Machine-learning estimates, not calculations

Calculations on Sr on Ga's site next to a vacancy of N in wurtzite GaN with estimated HSE06 (remark: shallow levels aren't counted) yield a charge transition level (+2/0) below the conduction band minimum of 2.16 eV.

With ML-predicted HSE06, we obtain for a nearest-neighbor pair of a Mo atom occupying a Hf site and La at a Hf site in polar orthorhombic HfO2 (remark: shallow levels aren't counted) a transition level below conduction band (-2/-3) of 0.83 eV.

Calculations on Re occupying one Sr site paired with substitutional Hf on the Ti site at nearest-neighbour distance in tetragonal SrTiO3 with ML-predicted HSE06 (remark: shallow levels aren't counted) yield a distance of the +1/0 level below the conduction band of 0.38 eV.